Output of a DFT surrogate for materials that may not exist (not simulated directly):

Formula  Space group  Method  B [GPa]
Ca3IrRh3  C2/m, No. 12  ML-r²SCAN  81
Ba2MgN2  I4/mmm, No. 139  ML-r²SCAN  53
Ti2S2PdRhIn2  P-4m2, No. 115  ML-r²SCAN  117
TiNbSbO6  P-1  ML-r²SCAN  116